All values below are estimates from a machine-learned model of what the named method would give, not calculations or measurements. Some random noise has been added.

Property: binding energy (positive if they attract) (between neutral defects); system: interstitial N next to interstitial Na in wurtzite GaN (P63mc); ML-HSE06 value: 2.83 eV.
If you need the E<sub>bind</sub> for neutral defects (positive = bound) for Cu replacing Ga next to Cr replacing Ga (Cu<sub>Ga</sub>–Cr<sub>Ga</sub>) in CuAu-I ordered In<sub>0.5</sub>Ga<sub>0.5</sub>As (ordered alloy structure), ML-HSE06 gives 0.5 eV.
At the ML-HSE06 level, the E_b (neutral defects, energy released on pairing) for the complex formed by an Y-on-Ga substitution and a missing O atom in monoclinic gallia is -0.67 eV.
The ML-HSE06 prediction for the binding energy of the complex (neutral pair from neutral constituents, > 0 is attractive) of the (V_O + Cu_i) complex in monoclinic zirconia is about 1.56 eV.
Note that the ML-HSE06 pairing energy (neutral defects, positive if bound) for P on O's site next to interstitial Pt in anatase TiO2 (I41/amd) is 3.2 eV.
Based on ML-HSE06, the association energy (neutral pair from neutral constituents, energy cost of separating the pair) for Be on Al's site next to interstitial Fe in theta-Al2O3 (C2/m) is estimated at 6.6 eV.
Result for a Pd interstitial neighboring a B interstitial (Pdᵢ–Bᵢ) in alpha-quartz SiO₂ (#154), ML-HSE06 level, binding energy Eb for neutral pair from neutral constituents (energy cost of separating the pair): 3.1 eV.
For a system consisting of a scandium–chromium defect pair (Sc$_{i}$–Cr$_{i}$) in anatase TiO$_{2}$, the ML-HSE06 E$_{b}$ for neutral defects (> 0 is attractive) is about -0.2 eV.
Q: What is the ML-HSE06 binding energy (positive if they attract) (between neutral defects) for Be at a substitutional site paired with P at a substitutional site (Be_C–P_C) in C (Fd-3m)? A: 5.1 eV.
Based on ML-HSE06, the neutral-pair binding energy (positive when the pair is more stable than its separate neutral parts) for an added Co atom on top of the layer and a single Sc adatom on neighbouring sites in monolayer WSe2 is estimated at 2.07 eV.
Property: E<sub>b</sub> for neutral pair from neutral constituents (positive means attraction); system: the complex formed by Hf-site Re and vanadium at an interstitial site in tetragonal hafnium silicate (HfSiO<sub>4</sub>) (I4<sub>1</sub>/amd); ML-HSE06 value: 7.34 eV.
Within the ML-HSE06 approximation, the E$_{bind}$ for neutral pair from neutral constituents (positive means attraction) for Sn on Ga's site next to interstitial Nb in β-Ga2O3 (C2/m) takes the value -0.6 eV.
Within ML-HSE06, the pairing energy (neutral pair from neutral constituents, isolated defects minus complex) for a Cr–O defect pair (Cr(i)–O(i)) in rutile titania (P42/mnm, #136) comes to about 2.8 eV.
The ML-HSE06 number for the pairing energy (energy released on pairing) for neutral pair from neutral constituents of a magnesium–antimony defect pair (Mg_Al–Sb_O) in rhombohedral perovskite AlLaO₃ is 1.0 eV.
